# Values estimated by a neural network for real and hypothetical materials (not first-principles results)

## YbNi (Pm-3m, no. 221)
ML-r2SCAN results
states at Fermi level with spin-orbit coupling: 2.30 per eV per atom

## RbSrLaTl₆SnBr₁₄ (P-31c, no. 163)
ML-r²SCAN+rVV10 results
estimated least direct gap with spin-orbit coupling: 3.09 eV